Predictions of a model fitted to DFT.

Ni3Ca2C5 (Ibam) was studied in ML-r2SCAN, where its ρλ product along the best axis equals 22 ×10⁻¹⁶ Ω m².

Within ML-r2SCAN, Ti6NiIn2 (P-62m) is found to have an imaginary part of the interband dielectric function at 1 eV of 33.

Within ML-r2SCAN with HSE06 band edges, a substitutional erbium impurity at the copper site in Cu2ZnSiS4 (copper zinc silicon sulfide) (Pmn21) (growth conditions giving the lowest defect formation energy) (remark: further charges may be stable) is found to have a defect formation energy at the valence band maximum (q = +2) of 1.0 eV.

Within ML-r2SCAN, GaCd2PN4 (P-1) is found to have a second-order elastic constant C11 of 280 GPa.

PtCaBaO3 (C2/m) was studied in ML-r2SCAN, where its highest infrared-active longitudinal optical mode frequency equals 700 cm⁻¹.

Fe3Sr (R-3m) was studied in ML-r2SCAN, where its smallest principal Drude plasma energy ħω_p equals 1.8 eV.

Within ML-r2SCAN+rVV10, AlZnSrBa (R3m) is found to have an optical absorption per unit volume of a small spherical particle in water between 400 and 700 nm of 42 μm²/μm³.

Au6AgRb20I12Cl3 (P1) was studied in ML-r2SCAN+rVV10, where its density of states effective mass of holes equals 9 m₀.

Within ML-r2SCAN+rVV10, Bi4CsF13 (I4/m) is found to have an estimated band-gap deformation potential dE_g/d ln V of -0.6 eV.

Within ML-r2SCAN+rVV10, ScRbF4 (C2/c) is found to have a theoretical density of 3.5 g/cm^3.

ScTiO4 (P-3m1) was studied in ML-r2SCAN+U, where its estimated band-gap deformation potential dE_g/d ln V equals -0.6 eV.

Mn3SiSn3Ru5 (Pbam) was studied in ML-r2SCAN, where its theoretical density equals 10 g/cm^3.

Within ML-r2SCAN, Bi6ZnAl2O13 (P-1) (at a temperature of 300 K) is found to have a constant-volume heat capacity of 2.2 MJ/(m³ K).

Within ML-r2SCAN, Sn16Ag8Ni3Zn3 (Cmcm) is found to have an imaginary part of the interband dielectric function at 0.5 eV of 136.

Within ML-r2SCAN, SnCo14Fe (Cmmm) is found to have a ρλ along the worst axis of 12 ×10⁻¹⁶ Ω m².

Within ML-r2SCAN, S16H17N3O2 (P-1) is found to have an Eg (r2SCAN, no SOC) of 2.9 eV.

Within ML-r2SCAN, RhYSb (Pnma) is found to have a smallest principal Drude plasma energy ħω_p of 2.9 eV.

Within ML-r2SCAN+U, Ga5Cr3O12 (P21/m) is found to have a K/G of 2.2.

AuCuK2Br6 (I4/mmm) was studied in ML-r2SCAN+rVV10 shifted to the HSE06 gap, where its index of refraction at 589 nm equals 1.4.

Na2KBO3 (Pnma) was studied in ML-r2SCAN shifted to the HSE06 gap, where its Abbe number equals 56.

Within ML-r2SCAN, RhTa4Ir5 (P4/mmm) is found to have a largest principal plasma frequency of 7.0 eV.

BaSc (Cmcm) was studied in ML-r2SCAN, where its imaginary part of the interband dielectric function at 2 eV equals 14.

Within ML-r2SCAN+rVV10 shifted to the HSE06 gap, Ge24H24N2O8 (P-1) is found to have an optical birefringence (λ → ∞) of 0.17.

Within ML-r2SCAN, Tl16Os7Hf6 (Fm-3m) is found to have a formation energy with SOC of 0.2 eV/atom.